Surrogate-model predictions

Within ML-hybrid DFT (HSE06), the Ta-Al pair (Ta_Ca–Al_Ca) in fluorite CaF₂ (remark: shallow levels aren't counted) is found to have a (2+/+) level relative to the valence band maximum of 7.53 eV.
Fe on Al's site next to a vacancy of O in α-Al2O3 in R-3c was studied in ML-predicted hybrid DFT (HSE06) (remark: shallow levels aren't counted), where its (0/-) level relative to the valence band maximum equals 4.77 eV.
Within ML-hybrid DFT (HSE06), the vacancy-K pair (V_Zr–K_Hf) in monoclinic HfZrO₄ in Pc (atomically ordered alloy) (remark: shallow levels aren't counted) is found to have a (3-/5-) level relative to the valence band maximum of 2.28 eV.
Within ML-hybrid DFT (HSE06), the Mn-Si pair (Mnᵢ–Si_Y) in cubic Y₂O₃ (remark: shallow levels aren't counted) is found to have a (2+/+) level relative to the valence band maximum of 3.57 eV.
Within ML-estimated hybrid DFT (HSE06), Br on O's site next to interstitial Be in HfO2 in Pca21 (remark: shallow levels aren't counted) is found to have a (+/-) level relative to the valence band maximum of 5.09 eV.
The O-Sc pair (Oᵢ–Sc_Ce) in ceria (CeO₂) in Fm3̄m was studied in ML-estimated hybrid DFT (HSE06) (remark: shallow levels aren't counted), where its (+/-) level relative to the valence band maximum equals 1.34 eV.
The Be-Al pair (Be_C–Al_Si) in 4H-SiC was studied in surrogate hybrid DFT (HSE06) (remark: shallow levels aren't counted), where its (2-/3-) level relative to the valence band maximum equals 2.8 eV.
Within ML-hybrid DFT (HSE06), the vacancy-P pair (V_Cu–P_O) in cubic Cu₂O in Pn3̄m (remark: shallow levels aren't counted) is found to have a (2+/0) level relative to the valence band maximum of 0.5 eV.
Within ML-predicted hybrid DFT (HSE06), the vanadium interstitial complexed with Sr at a substitutional site in alpha-Ge (remark: shallow levels aren't counted) is found to have a (+/0) level relative to the valence band maximum of 0.26 eV.
The Sb-Hf pair (Sb_Si–Hf_Si) in alpha-quartz SiO₂ was studied in ML-predicted hybrid DFT (HSE06) (remark: shallow levels aren't counted), where its (+/-) level relative to the valence band maximum equals 4.53 eV.
The Fe-As pair (Fe_Ti–As_O) in tetragonal SrTiO₃ was studied in surrogate hybrid DFT (HSE06) (remark: shallow levels aren't counted), where its (5+/4+) level relative to the valence band maximum equals 0.88 eV.
The In-I pair (In_La–I_O) in rhombohedral LaAlO₃ in R3̄c was studied in surrogate hybrid DFT (HSE06) (remark: shallow levels aren't counted), where its (3+/+) level relative to the valence band maximum equals 0.66 eV.